Na2CoTi4O4(AsO4)4 [#1] | ML-r2SCAN+U | shear modulus μ: 46.1 GPa
CuZn(110) deposited on zinc blende-type SiC(110) | ML-r2SCAN+rVV10 (remark: this method failed a lab check) | ideal work of separation: 2.50 J/m^2
CdSe0.3125Te0.6875/InP on InAs0.9375Sb0.0625(110) | ML-HSE06 with spin–orbit coupling (remark: this method failed a lab check) | valence-band edge of CdSe0.3125Te0.6875 above that of InP: 0.24 eV
amorphous ZrO2 with a crystalline Mo3Zr overlayer, interfacial oxygen 4.5 nm⁻² | ML-r2SCAN (remark: a learned potential made the glass) | unrelaxed work of adhesion: 3.48 J/m^2
amorphous Mg18S42Te40 | ML-r2SCAN+rVV10 (remark: a learned potential made the glass) | Young modulus: 25.6 GPa
KSrNpO4 [#107] | ML-r2SCAN | formation enthalpy: -3.00 eV atom⁻¹
PbYIO6 [P-31c] | ML-r2SCAN+rVV10 | incompressibility: 97 GPa
TlZn2AuS4 [#87] | ML-r2SCAN | shear modulus μ: 14.4 GPa
Al(MoO4)(OH) [C2/c] | ML-r2SCAN | valence-band hole effective mass: 2.34 mₑ
La3BeAlS7 [P63], (10-10) surface, from the bulk band edges | ML-r2SCAN | valence band maximum below the vacuum level: 5.46 eV
vacancy-ordered layered perovskite Cs3Bi2Br9(01-13) surface, from the bulk band edges | ML-r2SCAN+rVV10 | valence band maximum below the vacuum level: 6.31 eV
rhombohedral Ga2O3(01-12) on top of Ag3PS4(010) | ML-r2SCAN+rVV10 with HSE06 band edges | valence-band edge of Ga2O3 above that of Ag3PS4: -2.05 eV
PbS(111)/Ba2PCl(01-12), coincidence cell 2 | ML-r2SCAN+rVV10 (remark: this method failed a lab check) | ideal work of separation: 0.68 J/m^2
monolayer ZrSe2 on Tl(0001) | ML-r2SCAN+rVV10 with HSE06 band edges (remark: this method failed a lab check) | barrier height ΦBn: 0.21 eV
Sr6N3ClF2 [P-3m1] | ML-r2SCAN | electron band mass: 0.47 mₑ
Mg3PdAu4 [#123] | ML-r2SCAN | formation enthalpy: -0.54 eV atom⁻¹
Pt(111) deposited on YF3(001) | ML-r2SCAN+rVV10 with HSE06 band edges | barrier height ΦBn: 5.49 eV
amorphous Sn0.9Zr0.1O2 on GaN | ML-r2SCAN with hybrid band edges (remark: a learned potential made the glass; this method failed a lab check) | conduction-band edge of Sn0.9Zr0.1O2 above that of GaN: -0.98 eV
ordered Ni2Sn0.5Ge0.5 [#11] | ML-r2SCAN | incompressibility: 166 GPa
a-Ge–Sb–Se (12 at.% Ge, 7 at.% Sb and 81 at.% Se) | ML-r2SCAN (remark: a learned potential made the glass) | εs: 10.1
HfSnO4 [#65], manganese on the hafnium site, under the most favorable growth conditions for the defect | ML-r2SCAN with HSE06 band edges (remark: further charges may be stable) | E_form (EF at midgap): 1.06 eV
Al14Ta4B4C17 [R-3m], (01-15) surface | ML-r2SCAN | specific surface energy: 1.82 J/m^2
ordered Sr5Ca4MgTe2.5S7.5 [#4] | ML-r2SCAN+rVV10 | predicted band gap: 2.19 eV
Ba3Ga6Si4Te2Se18 [#12] | ML-r2SCAN | valence-band hole effective mass: 2.29 mₑ
MgF2P3O10·2H2O [#13] | ML-HSE06 | predicted band gap: 0.83 eV
Al0.1875Ga0.8125As0.875P0.125/Cd0.1875Mg0.8125S on InP(001) | ML-HSE06 with spin–orbit coupling (remark: this method failed a lab check) | valence-band edge of Al0.1875Ga0.8125As0.875P0.125 above that of Cd0.1875Mg0.8125S: 2.11 eV
NbMo2TcGa3Pd17 [#149] | ML-r2SCAN | predicted band gap: 0.00 eV
CaB2TeO6 [Pna21], (010) surface | ML-r2SCAN | valence band maximum below the vacuum level: 7.04 eV
single-layer PdSe2 contacted by Co(0001) | ML-r2SCAN+rVV10 | rigid work of separation: 2.96 J/m^2
BaHfSi3O9 [#188], aluminum on the silicon site | ML-r2SCAN with HSE06 band edges (remark: further charges may be stable) | ε(0/-1) − Ev: 1.67 eV
Sr2NiGe(0001) surface [#160] | ML-r2SCAN | specific surface energy: 0.32 J/m^2
CaLaPS [#160] | ML-r2SCAN | formation enthalpy: -2.07 eV atom⁻¹